Read every value below as a machine-learned estimate of what the stated method would give, not as a calculation or measurement. Some random noise has been added.

The interstitial trapping energy (energy before capture minus energy after, neutral charge states throughout) for the Mo_i defect bound to the vacancy-centred AlV cluster in silicon, according to ML-HSE06, is 2.5 eV.
When a single N atom replacing Si at an interface site in the V/SiGe(001) stack (remark: an idealized interface) is treated with ML-r2SCAN, the dopant segregation energy is -3.8 eV.
According to ML-HSE06, the defect binding energy (pair and separate parts all uncharged, positive means bound) for Li on a host lattice site in the first coordination shell of substitutional Se in silicon equals about 3.23 eV.
Applied to the Cu(001)/WC-ended ζ-Fe2N-type W2C(110) interface with 3/4 ML of Cl (remark: not checked against measurements), ML-r2SCAN gives the relaxed work of separation (impurity left on the energetically preferred surface) as about 1.3 J/m².
ML-r2SCAN+rVV10 predicts the relaxed film-substrate work of separation for Mo(110)/TaN-ended Ta2N(10-11) (ε-Fe2N structure) with 7.8 atoms/nm² of B between film and substrate (remark: this method has passed no lab check, and failed one on pairs that react) to be about 3.9 J/m².
The predicted association energy (energy released on pairing, with all species neutral) for a pair of adjacent defects in SiGe, ordered as zinc blende (the real alloy is random) comprising the Nb-on-Ge substitution and one Na atom in an interstitial position, using ML-HSE06, is 1.0 eV.
Our ML-HSE06 estimate of the defect-pair binding energy for one Y atom in place of a host Ge atom immediately neighbouring a single B interstitial in germanium (remark: all defects neutral) is 3.2 eV.
For the complex formed when one Au atom in an interstitial position joins a vacancy with two P on neighbouring lattice sites in silicon (remark: all defects neutral), the incremental interstitial binding energy expected from ML-HSE06 is 5.3 eV.
For the binding energy (drop in energy from two distant neutral defects to one neutral pair) for the nearest-neighbour pair of the C interstitial and the Au_Ge substitutional defect in SiGe, ordered as zinc blende (the real alloy is random), the ML-HSE06 value is 1.1 eV.
What does ML-r2SCAN+rVV10 give for the relaxed separation work (lower of the values for leaving the impurity on the film or on the substrate) of Ag(001) on SnO2(101) (rutile structure) with 5.5e14 F atoms per square centimetre trapped beneath the film (remark: this method failed a lab check: a work of adhesion's change between two substrates)? 1.9 J/m².
For reference, the ML-r2SCAN film-substrate work of separation (including relaxation, with the impurity remaining on the surface where it is more stable) for Mo(110) on HfO2(111) (baddeleyite structure) with an amount of H equivalent to 0.43 ML trapped beneath the film (remark: not checked against measurements) is 0.83 J/m2.
In the ML-HSE06 description of the nearest-neighbour configuration of an extra Sc atom between lattice sites and a single Te atom replacing O in anatase TiO2 (remark: all defects neutral), the defect-pair binding energy is 0.86 eV.
Note on a single Zn interstitial at the interface that Si(001) forms with TaMoN (remark: an idealized interface): best-site segregation energy with ML-r2SCAN is about -1.6 eV.
Our ML-HSE06 estimate of the binding energy (cost of moving the two defects far apart, all species neutral) for the first-neighbour pair formed by the V_O defect and C on the Sn sublattice in rutile SnO2 is about 0.9 eV.
This section concerns the Ti(0001)-on-Sr-ended SrHfO3(010) (orthorhombic perovskite structure) interface carrying 4.5e14 Cl atoms per square centimetre (remark: not checked against measurements), whose relaxed adhesion energy (work per area to split the interface, minimized over which surface keeps the impurity) in ML-r2SCAN is 0.5 J/m2.
The ML-r2SCAN functional places the segregation energy for the Al interstitial at the plane of contact between Au2Ga and Si(001) (remark: an idealized interface) at about -2.29 eV.
Turning to a single Li interstitial at the interface between Gd3Si5 and Si(110) (remark: an idealized interface), the ML-r2SCAN segregation energy (energy change on moving the dopant from inside the semiconductor to its most stable interface site) amounts to -0.92 eV.
The short answer is that the ML-HSE06 binding energy (drop in energy from two distant neutral defects to one neutral pair) for an interstitial Pd atom paired with Sb on the Te sublattice at nearest-neighbour distance in ZnTe (F-43m) is 1.9 eV.
